Estimates for ideal, clean interfaces

compound & functional & remark & work of separation per unit area [J m⁻²] \\
\hline
cubic YB$_{12}$(110) on an orthorhombic BiVO$_4$(010) substrate & ML-estimated r²SCAN+rVV10 & this method failed a lab check: work of separation & 2.17 \\
Im-3m Na(111) on Pm-3n V3Sn(111) & ML-estimated r²SCAN+rVV10 & - & 1.14 \\
hexagonal YGa$_2$(0001) on a hexagonal Nb$_3$Se$_4$(11$\bar{2}$0) substrate & ML-estimated r²SCAN+rVV10 & - & 1.78 \\
fcc Cu(111) on a cubic ZrRu(110) substrate & ML-estimated r²SCAN+rVV10 & - & 3.67 \\